Zr$_{2}$TiNbO [P4/mmm], (112) facet; ML-r²SCAN; surface energy per unit area 1.9 J/m^2
TaNbSnC [Fmmm]; ML-r²SCAN; plasma frequency 5.2 eV
Ba$_{3}$Ca$_{4}$Mg$_{3}$Be$_{3}$W$_{3}$O$_{22}$ [C2/c]; ML-r²SCAN; average electron effective mass 2.0 m_e
Pm-3m TbZn(110) on R-3m CdCl2(0001); ML-r2SCAN+rVV10 with HSE06 band edges (remark: this method failed a lab check; 4f levels left out); n-SBH 0.3 eV
amorphous germanium-arsenic-selenium (12 at.% Ge, 31 at.% As and 57 at.% Se); ML-r2SCAN with HSE06's shift (remark: a learned potential made the glass; this method failed a lab check); estimated Tauc-plot optical bandgap 1.6 eV
Nb(110)/Al-ended 211 MAX-type Ti$_{2}$AlC(0001) stack; ML-r2SCAN+rVV10 (remark: this method failed a lab check); work of separation W$_{sep}$ 3.9 J/m^2
amorphous La$_{16.1}$Si$_{12.7}$Ta$_{9.6}$O$_{37.6}$N$_{24}$; ML-r²SCAN (remark: a learned potential made the glass); formation energy per atom -2.5 eV/atom
BeCN$_{2}$ [I$\bar{4}$2d], Cu$_{i}$, optimal growth conditions for forming the defect; ML-r2SCAN with HSE06 band edges (remark: further charges may be stable); formation energy with the Fermi level at midgap 3.7 eV